Machine-learning estimates, not calculations

Within estimated HSE06, the nearest-neighbour configuration of N substituting for Si and the Cu interstitial in diamond cubic Si (space group Fd-3m) is found to have a fixed-charge binding energy (q = 0) of 1.51 eV.
Within surrogate HSE06, the first-neighbour pair formed by Be on the Ga sublattice and substitutional Na on the Ga site in zinc-blende GaAs (space group F-43m) is found to have a E_B (neutral) of 0.4 eV.
Within ML-predicted HSE06, Hf on Al's site next to Ta on Al's site in α-Al2O3 is found to have a binding energy associated with Hf_Al(0) + Ta_Al(-1) → Hf_Al–Ta_Al(-1) of 2.18 eV.
A vacancy of C next to interstitial F in 4H-SiC was studied in ML-HSE06, where its binding energy (attraction positive) for v_C(+1) + F_i(-1) → v_C–F_i(0) equals 2.56 eV.
Within surrogate HSE06, substitutional barium on the titanium sublattice paired with tin on the titanium site in rutile TiO2 is found to have a binding energy of the complex formed via Ba_Ti(0) + Sn_Ti(0) → Ba_Ti–Sn_Ti(0) of 0.03 eV.
Within estimated HSE06, the 1NN complex of Ti on the Si sublattice with the Be_Si substitutional defect in β-Si3N4 is found to have a binding energy (positive if they attract) (Fermi level at the conduction band's bottom) of -1.36 eV.
A complex of Hf replacing a Cd atom and P in place of one Cd atom in cubic CdTe was studied in ML-estimated HSE06, where its binding energy (positive if they attract) (Hf_Cd(+2) + P_Cd(+1) → Hf_Cd–P_Cd(+3)) equals -0.27 eV.
Si on the Al site paired with Ti replacing an Al atom in rhombohedral LaAlO3 (space group R-3c) was studied in estimated HSE06, where its binding energy (positive if they attract) (Si_Al(+1) + Ti_Al(0) → Si_Al–Ti_Al(+1)) equals 0.08 eV.
Within estimated HSE06, a S atom occupying a P site beside Ga substituting for P in zinc-blende InP (space group F-43m) is found to have a complex binding energy for total charge -1 of 0.55 eV.
Within ML-predicted HSE06, a nearest-neighbor pair of Si replacing a Zn atom and F replacing an O atom in wurtzite ZnO is found to have a binding energy evaluated at the conduction band's bottom of -1.35 eV.
A complex of C substituting for Ti and the Fe_i defect at nearest-neighbour separation in tetragonal SrTiO3 was studied in surrogate HSE06, where its binding energy (positive if they attract) (between neutral defects) equals 0.85 eV.
Within ML-predicted HSE06, an Y_Si substitution beside Ag substituting for Si in α-quartz SiO2 is found to have a charge-neutral pair binding energy of 1.85 eV.
Ti occupying one B site with Br occupying one N site as its nearest neighbour in BN (space group F-43m) was studied in ML-estimated HSE06, where its binding energy (positive if they attract) (Fermi level at the conduction band's bottom) equals 1.82 eV.
A missing N atom beside the N vacancy in wurtzite GaN was studied in surrogate HSE06, where its binding energy at E_F = mid-gap equals -0.23 eV.
Within surrogate HSE06, the first-neighbour pair formed by In at a site normally held by Zr and substitutional Nb on the Zr site in monoclinic ZrO2 (space group P21/c) is found to have a neutral complex dissociation energy of 3.5 eV.
Sr on Hf's site next to interstitial K in monoclinic HfO2 was studied in ML-predicted HSE06, where its association energy for Sr_Hf(0) + K_i(+1) → Sr_Hf–K_i(+1) equals 0.43 eV.
Fe replacing Ga adjacent to the vanadium interstitial in β-Ga2O3 was studied in surrogate hybrid DFT (HSE06), where its E_bind (energy cost of separating the pair) for neutral pair from neutral constituents equals 1.08 eV.
Sc substituting for Al next to interstitial O in w-AlN was studied in ML-HSE06, where its energy lowering upon pairing, Sc_Al(0) + O_i(+1) → Sc_Al–O_i(+1) equals 0.45 eV.
Within surrogate HSE06, the V_Se-Fe_i pair in zinc-blende ZnSe is found to have a binding energy (positive if they attract) (v_Se(+2) + Fe_i(+1) → v_Se–Fe_i(+3)) of -0.52 eV.
The Pt_C-Sn_C complex in C (space group Fd-3m) was studied in ML-estimated HSE06, where its charge-conserving binding energy for Pt_C(-2) + Sn_C(0) → Pt_C–Sn_C(-2) equals 1.09 eV.
Na on Ce's site next to interstitial Be in ceria (CeO2) was studied in surrogate HSE06, where its binding energy with pair and constituents neutral equals 5.47 eV.
A nearest-neighbor pair of interstitial Cu and Nb substituting for Sn in tetragonal rutile SnO2 was studied in ML-estimated HSE06, where its fixed-charge binding energy for Nb_Sn(+1) + Cu_i(+2) → Nb_Sn–Cu_i(+3) equals -0.57 eV.
Within ML-estimated HSE06, the Be_i defect next to the N-on-O substitution in rock-salt MgO is found to have an equilibrium binding energy at the conduction band's bottom of 0.48 eV.
Within estimated HSE06, the F_S substitutional defect adjacent to the Nb_Mo substitutional defect in 2H-MoS2 (space group P63/mmc) is found to have a binding energy with the Fermi level at mid-gap of 0.63 eV.